Compound; Symmetry; Case; Method; ΔE for site exchange of a nearby atom pair [eV]
monoclinic AlS₂; P2₁; Al–S exchange defect, charge: 0; ML-r²SCAN+rVV10; 4.7
trigonal Mg₃In₂S₆; P3̄m1; Mg–In exchange defect, charge: 0; ML-r²SCAN+rVV10; 0.4
orthorhombic BaAg₂CrS₄; I222; Cr–Ag exchange defect, charge: 0; ML-r2SCAN; 1.5
tetragonal gallium phosphide; I4mm; P–Ga exchange defect, charge: 0; ML-r2SCAN; 2.7
tetragonal TcAlGe; I4mm; Ge–Al exchange defect, charge: 0; ML-r2SCAN; 0.8
monoclinic CaP₂H₆Pt₂; C2/c; P–Pt exchange defect, charge: 0; ML-r2SCAN; 2.2
Zr2InC; P63/mmc; In and Zr on each other's sites, charge: 0; ML-r2SCAN; 4.8
V6AsSe2; C2/m; As and Se on each other's sites, charge: 0; ML-r2SCAN; 0.3
SrGa2Ag; Cmcm; Ag and Ga on each other's sites, charge: 0; ML-r2SCAN; 0.2
triclinic Sr₂AuN; P1; Au–Sr exchange defect, charge: 0; ML-r2SCAN; 2.8
cubic MgSc₅Se₈; F4̄3m; Sc–Mg exchange defect, charge: 0; ML-r²SCAN+rVV10; 0.3
Mn2Co4Sn2C; I4/mmm; Sn and C on each other's sites, charge: 0; ML-r2SCAN; 3.8
cubic ZrRh₃; Pm3̄m; Rh–Zr exchange defect, charge: 0; ML-r2SCAN; 2.7
Pd31Si12; P321; Pd and Si on each other's sites, charge: 0; ML-r2SCAN; 1.9
tetragonal NaMo₆Sb₂; I4/mmm; Sb–Mo exchange defect, charge: 0; ML-r2SCAN; 3.1
BiNbS4; Cm; Bi and Nb on each other's sites, charge: 0; ML-r2SCAN; 1.5
Ba2Zr4Pt3; I4/mmm; Pt and Zr on each other's sites, charge: 0; ML-r2SCAN; 2.3
orthorhombic La₂Pt₃; Cmce; Pt–La exchange defect, charge: 0; ML-r2SCAN; 4.0
monoclinic Al₇BN₈; Cm; B–Al exchange defect, charge: 0; ML-r2SCAN; 0.3
KCd2AlS4; I-42m; K and Cd on each other's sites, charge: 0; ML-r²SCAN+rVV10; 1.6
Ta6Ga9Pd2Pt; I4cm; Pt and Ga on each other's sites, charge: 0; ML-r2SCAN; 0.7
hexagonal Y₃CrAl₃Ge₂; P6̄2m; Al–Ge exchange defect, charge: 0; ML-r2SCAN; 0.7
tetragonal SrCuHg₃BiS₆; I4̄; Cu–Hg exchange defect, charge: 0; ML-r2SCAN; 0.0
tetragonal Cd₅SiAg₂TeSe₇; I4̄2m; Ag–Cd exchange defect, charge: 0; ML-r²SCAN+rVV10; 0.2
orthorhombic Al₃In₃Ag₂Te₂S₈; P2₁2₁2₁; Al–In exchange defect, charge: 0; ML-r2SCAN; 0.1
tetragonal CaNi₂Zn₄; I4₁/a; Ca–Ni exchange defect, charge: 0; ML-r²SCAN+U; 2.4
rhombohedral TaV₄C₂Se₂S₂; R3m; C–Se exchange defect, charge: 0; ML-r2SCAN; 2.9
V4AuGaC2; P-6m2; Ga and C on each other's sites, charge: 0; ML-r2SCAN; 2.9
rhombohedral ScSnO₂; R3̄m; Sc–Sn exchange defect, charge: 0; ML-r²SCAN+rVV10; 2.9
tetragonal Ag₂CuVO₄; I4̄; copper–vanadium anti-site defect pair, charge: 0; ML-r²SCAN+U; 1.9
trigonal La₁₈Ta₃Re₂O₃₀; P3m1; La–Ta exchange defect, charge: 0; ML-r2SCAN; 3.1
monoclinic K₂NaPaO₄; P2/m; Pa–K exchange defect, charge: 0; ML-r2SCAN; 3.0